Estimates for ideal, clean interfaces

[estimated r²SCAN+rVV10] P42/mnm IrO2(100) covered by Fd-3m LaPt2(110): work of separation = 3.3 J/m²
[estimated r²SCAN+rVV10] Fm-3m Co(111) covered by Pm-3m HoRh(100): work of separation = 3.8 J/m²
[estimated r²SCAN+rVV10] Pm-3m HoRh(110) covered by Pm-3m PdCu3(100): work of separation = 3.2 J/m²
[estimated r²SCAN+rVV10] Cmcm CsCuO(010) covered by Fd-3m Fe3O4(111) (remark: this method failed a lab check: work of separation): work of separation = 0.8 J/m²
[estimated r²SCAN+rVV10] Pbam Ti9Se2(010) covered by I41md NbAs(001): work of separation = 3.7 J/m²
[estimated r²SCAN+rVV10] F-43m BN(110) covered by I222 Ag2BaSnSe4(001): work of separation = 0.5 J/m²
[estimated r²SCAN+rVV10] Pm-3m YPd3(111) on Pm-3m ZrIr3(111): work of separation = 4.4 J/m²
[estimated r²SCAN+rVV10] Fm-3m Na2S(111) covered by P63mc ZnO(10-10): work of separation = 0.8 J/m²
[estimated r²SCAN+rVV10] F-43m NbRuSb(110) covered by P-421m BaSe3(001): work of separation = 2.1 J/m²
[estimated r²SCAN+rVV10] Fm-3m Co2MnSi(110) on I4mm Pb2ZrTiO6(110) [perovskite (100)] (remark: this method failed a lab check: work of separation): work of separation = 1.4 J/m²
[estimated r²SCAN+rVV10] P6222 NbSi2(0001) on Fm-3m YH2(111): work of separation = 2.3 J/m²
[estimated r²SCAN+rVV10] C2/c Ta6S(100) covered by Fm-3m Th(111): work of separation = 2.9 J/m²
[estimated r²SCAN+rVV10] Pnnm In4Te3(010) covered by Pa-3 RuTe2(110): work of separation = 0.7 J/m²
[estimated r²SCAN+rVV10] C2/c Nb2O5(111) covered by Pnma Pt3Ge2(100) (remark: this method failed a lab check: work of separation): work of separation = 1 J/m²
[estimated r²SCAN+rVV10] I41md NbP(101) covered by I-4 Ti3Ge(101): work of separation = 3.9 J/m²
[estimated r²SCAN+rVV10] P41212 TeO2(110) covered by Pnma TiSi(001) (remark: this method failed a lab check: work of separation): work of separation = 2.3 J/m²
[estimated r²SCAN+rVV10] I4/mcm CuAl2(110) covered by Pm-3m ScAl3(111): work of separation = 2.4 J/m²
[estimated r²SCAN+rVV10] P6/mmm MgB2(10-11) on Fm-3m Al(110): work of separation = 1.9 J/m²
[estimated r²SCAN+rVV10] Ca(111) on ThO2(110) (fluorite structure) (remark: this method failed a lab check: a work of adhesion's change between two substrates): work of separation = 1 J/m²
[estimated r²SCAN+rVV10] P63/mmc Ti(0001) covered by P-62m Pd2Ge(11-21): work of separation = 4.1 J/m²
[estimated r²SCAN+rVV10] P3121 BeF2(10-11) covered by Pm-3m Ca3SnO(110): work of separation = 1.2 J/m²
[estimated r²SCAN+rVV10] Pm-3m VTc(110) covered by Fd-3m ScNi2(111): work of separation = 4.7 J/m²
[estimated r²SCAN+rVV10] Fm-3m PbSe(110) on P213 FeSi(110): work of separation = 1.6 J/m²
[estimated r²SCAN+rVV10] F-43m ZnSe(110) on P-4m2 Si3Ge(112) [diamond structure (110)]: work of separation = 1.9 J/m²
[estimated r²SCAN+rVV10] P42/nmc HfO2(100) covered by Pm-3m HoMg(100) (remark: this method failed a lab check: work of separation): work of separation = 2 J/m²
[estimated r²SCAN+rVV10] Fm-3m Co2FeAl(111) on P21/m PbTi3O7(001) (remark: this method failed a lab check: work of separation): work of separation = 2.2 J/m²
[estimated r²SCAN+rVV10] Fm-3m HfN(100) covered by Pm-3m TbHg(100): work of separation = 2.4 J/m²
[estimated r²SCAN+rVV10] Al3Sc(111) on TiO2(001) (brookite structure) (remark: this method failed a lab check: a work of adhesion's change between two substrates): work of separation = 1.6 J/m²
[estimated r²SCAN+rVV10] I-4 Ti3Ge(101) covered by P4/nmm InBi(102): work of separation = 2.1 J/m²
[estimated r²SCAN+rVV10] Pm-3m HfRu(100) covered by I4/m Nb4N5(001): work of separation = 4 J/m²
[estimated r²SCAN+rVV10] Immm K2PtS2(011) covered by Pm-3m Ni3Si(100) (remark: this method failed a lab check: work of separation): work of separation = 1.4 J/m²
[estimated r²SCAN+rVV10] Pm-3m TiTc(100) on Fm-3m ThP(100): work of separation = 3.3 J/m²